## amorphous SiO2/La2O3-doped TiO2 (19 mol% SiO2 and 5.8 mol% La2O3)
ML-HSE06 hybrid DFT results
remark: a learned potential made the glass
estimated gap with tail states: 4.15 eV

## a-Se57Ge36Te7
ML-r2SCAN+D3 results
remark: a learned potential made the glass
estimated gap without tail states: 1.48 eV

## a-Si0.72Sr0.17La0.11O1.36N0.28
ML-r2SCAN meta-GGA results
remark: a learned potential made the glass
estimated gap with tail states: 3.61 eV

## amorphous Ge50Sr38Al12 oxide
ML-HSE06 hybrid DFT results
remark: a learned potential made the glass
estimated gap with tail states: 4.73 eV

## a-Si0.55La0.45O1.23N0.37
ML-HSE06 hybrid DFT results
remark: a learned potential made the glass
estimated gap with tail states: 4.45 eV

## a-Si0.52La0.4Ti0.08O1.1N0.47
ML-HSE06 hybrid DFT results
remark: a learned potential made the glass
estimated gap with tail states: 3.73 eV

## amorphous Te13Ga6S81
ML-HSE06 hybrid DFT results
remark: a learned potential made the glass
estimated gap without tail states: 2.11 eV

## Si0.55Ta0.24Y0.21O1.227N0.526 glass
ML-r2SCAN meta-GGA results
remark: a learned potential made the glass
estimated gap with tail states: 2.85 eV

## a-La0.67Si0.33O1.45N0.14
ML-HSE06 hybrid DFT results
remark: a learned potential made the glass
estimated gap with tail states: 4.62 eV

## a-S29Ge24Si24Se13Sb10
ML-r2SCAN+D3 results
remark: a learned potential made the glass
estimated gap without tail states: 1.53 eV

## a-Si66Ge20Ga14
ML-HSE06 hybrid DFT results
remark: a learned potential made the glass
estimated gap without tail states: 1.98 eV

## a-Sr0.67Si0.33O0.86N0.32
ML-HSE06 hybrid DFT results
remark: a learned potential made the glass
estimated gap with tail states: 3.10 eV

## a-S49As30Ga21
ML-r2SCAN+D3 results
remark: a learned potential made the glass
estimated gap without tail states: 1.76 eV

## a-Se39As18Sb18Ge17Te8
ML-HSE06 hybrid DFT results
remark: a learned potential made the glass
estimated gap without tail states: 1.71 eV

## melt-quenched amorphous Si–Sc–Ti–O–N (29.2 at.% Si, 4.2 at.% Sc, 1.4 at.% Ti, 60.6 at.% O and 4.6 at.% N)
ML-r2SCAN meta-GGA results
remark: a learned potential made the glass
estimated gap with tail states: 3.20 eV

## amorphous As22Ge8S59Se11
ML-HSE06 hybrid DFT results
remark: a learned potential made the glass
estimated gap without tail states: 2.78 eV

## amorphous Si46Ta38Ti10Y6 oxide
ML-r2SCAN meta-GGA results
remark: a learned potential made the glass
estimated gap with tail states: 3.54 eV

## a-Se63As32Ge5
ML-HSE06 hybrid DFT results
remark: a learned potential made the glass
estimated gap without tail states: 2.26 eV

## amorphous La42Sc39Si19 oxide
ML-HSE06 hybrid DFT results
remark: a learned potential made the glass
estimated gap with tail states: 5.29 eV

## a-SiO2-SrO-Ta2O5 (35.6 mol% SrO and 14.9 mol% Ta2O5, balance SiO2)
ML-HSE06 hybrid DFT results
remark: a learned potential made the glass
estimated gap with tail states: 5.16 eV

## a-SiO2-SrO-TiO2-Al2O3 (24 mol% SrO, 9.4 mol% TiO2 and 4.2 mol% Al2O3, balance SiO2)
ML-HSE06 hybrid DFT results
remark: a learned potential made the glass
estimated gap with tail states: 4.72 eV

## a-SiO2-Sc2O3-TiO2 (23 mol% TiO2 and 21.2 mol% Sc2O3, balance SiO2)
ML-r2SCAN meta-GGA results
remark: a learned potential made the glass
estimated gap with tail states: 3.31 eV

## a-Al2O3-Sc2O3-SiO2 (24.6 mol% SiO2 and 22.8 mol% Sc2O3, balance Al2O3)
ML-r2SCAN meta-GGA results
remark: a learned potential made the glass
estimated gap with tail states: 4.25 eV

## amorphous Sb59Ge2S39
ML-HSE06 hybrid DFT results
remark: a learned potential made the glass
estimated gap without tail states: 1.51 eV